Surrogate-model predictions for materials that may not exist (not first-principles results).

Ni4HgF10 (P-62c) was studied in ML-r2SCAN meta-GGA, where its DOS effective mass m*_DOS (holes) equals 11.6 m_0.

Within ML-r²SCAN+U, WCrO4 (I41md) is found to have a DOS effective mass m*_DOS (holes) of 2.64 m_0.

Within ML-r2SCAN meta-GGA, AsO2 (C2/c) is found to have a DOS effective mass m*_DOS (holes) of 3.70 m_0.

Bi4AlLuSr4O17 (P31m) was studied in ML-r2SCAN meta-GGA, where its DOS effective mass m*_DOS (holes) equals 10.2 m_0.

TaK3O4 (Pnma) was studied in ML-r²SCAN+rVV10, where its DOS effective mass m*_DOS (holes) equals 12.3 m_0.

Rh2CdSe4 (Fd-3m) was studied in ML-r2SCAN meta-GGA, where its DOS effective mass m*_DOS (holes) equals 9.6 m_0.

Within ML-r²SCAN+rVV10, Sn6CoBr10 (P-1) is found to have a DOS effective mass m*_DOS (holes) of 2.12 m_0.

Pr2Si3Hg4S12 (R3) was studied in ML-r2SCAN meta-GGA, where its DOS effective mass m*_DOS (holes) equals 3.55 m_0.